Q: What does ML-r2SCAN+rVV10 with HSE06 band edges give for an Al-on-Ni antisite (Al$_{Ni}$) in AgNiAl$_{2}$Te$_{4}$ (I$\bar{4}$) (in the growth that favours it most) (remark: further charges may be stable)?
A: The midgap formation energy is 0.83 eV.

Q: What does an ML model of the study of a defect (r2SCAN, against HSE06's band edges) give for a H interstitial defect (H$_{i}$) in CaHfO$_{3}$ (R3c) (remark: further charges may be stable)?
A: The defect formation enthalpy at mid-gap E$_{F}$ under the growth conditions most favourable to the defect is 1.16 eV.

Q: What does ML-r2SCAN+rVV10 with HSE06 band edges give for Mo on Te's site in CaNiTeMoO8 (P3m1) (in the growth that favours it most) (remark: further charges may be stable)?
A: The midgap formation energy is 0.60 eV.

Task: estimate the ML-r2SCAN with HSE06 band edges result for an As vacancy (V$_{As}$) in ordered Ga$_{0.5}$In$_{0.5}$As (P$\bar{4}$m2) (in the growth that favours it most) (remark: further charges may be stable).
Answer: midgap formation energy 1.86 eV

Task: estimate the ML-r2SCAN with HSE06 band edges result for a H interstitial defect (H$_{i}$) in Zn$_{2}$BeO$_{3}$ (Imm2) (in the growth that favours it most) (remark: further charges may be stable).
Answer: midgap formation energy 0.79 eV

Q: What does an ML model of the study of a defect (r2SCAN, against HSE06's band edges) give for Ge-site Co (Co$_{Ge}$) in Zn$_{6}$GeO$_{4}$(SeO$_{4}$) (I4$_{1}$/amd) (remark: further charges may be stable)?
A: The defect formation enthalpy at mid-gap E$_{F}$ under the growth conditions most favourable to the defect is 1.47 eV.

Task: estimate the ML-r2SCAN with HSE06 band edges result for Ca-site Fe (Fe$_{Ca}$) in Ca(PF$_{6}$)$_{2}$ (P$\bar{4}$m2) (in the growth that favours it most) (remark: further charges may be stable).
Answer: midgap formation energy 0.73 eV

Task: estimate the ML-r2SCAN+rVV10 with HSE06 band edges result for a Cd vacancy (V$_{Cd}$) in BeCd$_{4}$Co$_{3}$Te$_{8}$ (Cmm2) (in the growth that favours it most) (remark: further charges may be stable).
Answer: midgap formation energy 0.38 eV